{"compound": "strontium sulphate", "space_group": "Pnma", "system": "O antisite on the Sr site", "method": "ML-r2SCAN+rVV10 with HSE06 band edges", "remark": "further charges may be stable", "transition level above valence band (0/-1) [eV]": 2.48}
{"compound": "magnesium sulphide", "space_group": "F-43m", "system": "P on the S site", "method": "ML-DD-RSH-CAM", "remark": "further charges may be stable", "transition level above valence band (0/-1) [eV]": 2.82}
{"compound": "scandium sesquiselenide", "space_group": "Fddd", "system": "Sb on the Se site", "method": "ML-DD-RSH-CAM", "remark": "further charges may be stable", "transition level above valence band (0/-1) [eV]": 0.89}
{"compound": "Cu1 Er3 S7 Sn1", "space_group": "P63", "system": "N on the S site", "method": "ML-r2SCAN with HSE06 band edges", "remark": "further charges may be stable; 4f levels left out", "transition level above valence band (0/-1) [eV]": 0.78}